crystal, space group, method, absorption threshold for vertical transitions at α = 10 μm⁻¹ [eV]
C9H14BrN, P2_1, ML-r²SCAN+rVV10 shifted to the HSE06 gap, 5.30
ordered Hg0.5Zn0.5Se, C2/c, ML-r²SCAN shifted to the HSE06 gap, 2.81
PbRbF3, P321, ML-r²SCAN+rVV10 shifted to the HSE06 gap, 5.53
HfHSBr, I4/m, ML-r²SCAN+rVV10 shifted to the HSE06 gap, 3.70
Cr4HSe4IBr2, P-1, ML-r²SCAN+rVV10 shifted to the HSE06 gap, 1.99
Fe2Si4Mo3O18, P2_1/m, ML-r²SCAN shifted to the HSE06 gap, 2.61
SnZn2SiAs4, I-4, ML-r²SCAN+rVV10 shifted to the HSE06 gap, 2.31
SrFrSbS4, P2_1/m, ML-r²SCAN+rVV10 shifted to the HSE06 gap, 3.70
V2MgCl6, C2/m, ML-r²SCAN+U+rVV10 shifted to the HSE06 gap, 5.88
LuRbKCsSbAs, P1, ML-r²SCAN+rVV10 shifted to the HSE06 gap, 2.38
KAgCdS2, P2/c, ML-r²SCAN+rVV10 shifted to the HSE06 gap, 3.93
Rb2KI3, P-3m1, ML-r²SCAN shifted to the HSE06 gap+SOC, 5.47
C15H17F2GdCu2, P2_1, ML-r²SCAN+rVV10 shifted to the HSE06 gap, 4.46
MoMgCa2N4, Pmmn, ML-r²SCAN shifted to the HSE06 gap, 3.67
Pu2CaK3O9, Cm, ML-r²SCAN shifted to the HSE06 gap, 2.92
Ni3Fe2CaSb2O12, R3, ML-r²SCAN+U shifted to the HSE06 gap, 3.82
ZnAs4, P2_1/c, ML-r²SCAN shifted to the HSE06 gap, 1.71
MnBiF6, R-3m, ML-r²SCAN shifted to the HSE06 gap, 3.86
TaIr3Te4, P-43m, ML-r²SCAN+rVV10 shifted to the HSE06 gap, 1.60
Ni3Ba2F10, C2/m, ML-r²SCAN+U shifted to the HSE06 gap, 7.15
AlCaNaSi2O7, Cmm2, ML-r²SCAN shifted to the HSE06 gap, 7.99
ZnGeSe3O12, R3c, ML-r²SCAN shifted to the HSE06 gap, 5.65
C21H24O11, P1, ML-r²SCAN+rVV10 shifted to the HSE06 gap, 4.87
Rb4SrMo6O20, Cm, ML-r²SCAN shifted to the HSE06 gap, 2.78
VTi7Y4Ca2O21, P-1, ML-r²SCAN+U shifted to the HSE06 gap, 1.96
Cs5AsSe4Cl2, Amm2, ML-r²SCAN+rVV10 shifted to the HSE06 gap, 3.44
Sr4Li6Cu7OsO18, P-4, ML-r²SCAN shifted to the HSE06 gap, 2.02
Be2Mg2ON2, Cm, ML-r²SCAN+rVV10 shifted to the HSE06 gap, 5.80
Ra4Te6Pb2Se3, Pnma, ML-r²SCAN shifted to the HSE06 gap, 1.89
Y2Ba3O5Te, P4/mmm, ML-r²SCAN shifted to the HSE06 gap, 4.28
Bi6Cr3Se12I2Cl, C2/m, ML-r²SCAN+rVV10 shifted to the HSE06 gap, 1.96
Zn2MgBaF8, Cmmm, ML-r²SCAN shifted to the HSE06 gap, 8.73